{"compound": "CuFeGaO4", "space_group": "Cmcm", "system": "(010) surface, from the bulk band edges", "method": "ML-r²SCAN+U", "IP [eV]": 7.29}
{"compound": "Na7InCl8", "space_group": "P4/mmm", "system": "(101) surface, from the bulk band edges", "method": "ML-r²SCAN+rVV10", "IP [eV]": 4.95}
{"compound": "LaScGaN₃(0 2 3) slab", "space_group": "Cc", "system": "from the bulk band edges", "method": "ML-r2SCAN", "IP [eV]": 3.89}
{"compound": "Ca₄NH₅(01-11) slab", "space_group": "P-3m1", "system": "from the bulk band edges", "method": "ML-HSE06", "IP [eV]": 3.70}
{"compound": "C₃₀H₂₂N₂O₂S₄(1 0 0) slab", "space_group": "P-1", "system": "from the bulk band edges", "method": "ML-r²SCAN+U", "IP [eV]": 5.16}
{"compound": "ZnWSiN₄(1 0 0) slab", "space_group": "P2₁", "system": "from the bulk band edges", "method": "ML-r2SCAN", "IP [eV]": 6.38}
{"compound": "YFeSiO₅(2 0 -1) slab", "space_group": "C2/c", "system": "from the bulk band edges", "method": "ML-r2SCAN", "IP [eV]": 6.84}
{"compound": "AgCuWS₄(1 0 0) slab", "space_group": "I222", "system": "from the bulk band edges", "method": "ML-r²SCAN+rVV10", "IP [eV]": 5.65}
{"compound": "Er2S3", "space_group": "P21/m", "system": "(100) surface, from the bulk band edges", "method": "ML-HSE06", "remark": "4f levels left out", "IP [eV]": 6.15}
{"compound": "Li2Hf6O13", "space_group": "C2/m", "system": "(111) surface, from the bulk band edges", "method": "ML-r2SCAN", "IP [eV]": 6.96}
{"compound": "C₆H₃B₃F₉Rb₃(0 1 0) slab", "space_group": "P-1", "system": "from the bulk band edges", "method": "ML-r²SCAN+rVV10", "IP [eV]": 6.31}
{"compound": "Sr₂Cu(PO₄)₂(1 0 -7) slab", "space_group": "C2/m", "system": "from the bulk band edges", "method": "ML-r2SCAN", "IP [eV]": 6.63}
{"compound": "SrCoAs₂O₇(0 1 0) slab", "space_group": "P-1", "system": "from the bulk band edges", "method": "ML-r²SCAN+U", "IP [eV]": 6.86}
{"compound": "C13H19N3S2", "space_group": "P-1", "system": "(10-2) surface, from the bulk band edges", "method": "ML-r²SCAN+rVV10", "IP [eV]": 5.05}
{"compound": "PbHCl(0 0 1) slab", "space_group": "P4/nmm", "system": "from the bulk band edges", "method": "ML-r2SCAN", "IP [eV]": 6.49}
{"compound": "InBN₂(0 1 0) slab", "space_group": "Pmc2₁", "system": "from the bulk band edges", "method": "ML-r2SCAN", "IP [eV]": 5.00}
{"compound": "SrCd₂As₂(1 0 1) slab", "space_group": "Pnma", "system": "from the bulk band edges", "method": "ML-r²SCAN+rVV10", "IP [eV]": 3.73}
{"compound": "HfZr₃O₈(0 0 1) slab", "space_group": "P-1", "system": "from the bulk band edges", "method": "ML-HSE06", "IP [eV]": 8.16}
{"compound": "Ba₃ZnSb₂O₉(0 0 1) slab", "space_group": "C2", "system": "from the bulk band edges", "method": "ML-HSE06", "IP [eV]": 5.89}
{"compound": "Rb2MnSiTe4", "space_group": "Fddd", "system": "(010) surface, from the bulk band edges", "method": "ML-r²SCAN+rVV10", "IP [eV]": 4.83}
{"compound": "Mg₂Be₃SeS₄(0 0 1) slab", "space_group": "I-4m2", "system": "from the bulk band edges", "method": "ML-HSE06", "IP [eV]": 6.65}
{"compound": "SrY₂O₆·4H₂O(0 0 1) slab", "space_group": "P-1", "system": "from the bulk band edges", "method": "ML-HSE06", "IP [eV]": 6.18}
{"compound": "ZnN₂O₄(1 0 0) slab", "space_group": "I-4m2", "system": "from the bulk band edges", "method": "ML-HSE06", "IP [eV]": 8.09}
{"compound": "LiCuMn₃Te₄(1 0 0) slab", "space_group": "Pna2₁", "system": "from the bulk band edges", "method": "ML-r2SCAN", "IP [eV]": 5.32}
{"compound": "RaHfN₂(1 1 0) slab", "space_group": "P4/nmm", "system": "from the bulk band edges", "method": "ML-HSE06", "IP [eV]": 3.49}
{"compound": "Rb2Ti(IO3)6", "space_group": "R-3", "system": "(10-11) surface, from the bulk band edges", "method": "ML-r2SCAN", "IP [eV]": 6.73}
{"compound": "Lu2YN3", "space_group": "R-3m", "system": "(0001) surface, from the bulk band edges", "method": "ML-r²SCAN+rVV10", "IP [eV]": 2.92}
{"compound": "YHoMnSe₄(-1 1 1) slab", "space_group": "P-1", "system": "from the bulk band edges", "method": "ML-r2SCAN", "remark": "4f levels left out", "IP [eV]": 5.47}
{"compound": "NiSiO₃(01-12) slab", "space_group": "R-3", "system": "from the bulk band edges", "method": "ML-HSE06", "IP [eV]": 7.66}
{"compound": "LuGa₃P₄(2 1 0) slab", "space_group": "P-43m", "system": "from the bulk band edges", "method": "ML-r2SCAN", "IP [eV]": 4.99}
{"compound": "Y₅AgS₈(1 0 0) slab", "space_group": "I-4", "system": "from the bulk band edges", "method": "ML-HSE06", "IP [eV]": 5.50}
{"compound": "TaNbO₅(1 0 0) slab", "space_group": "P4/n", "system": "from the bulk band edges", "method": "ML-r2SCAN", "IP [eV]": 7.94}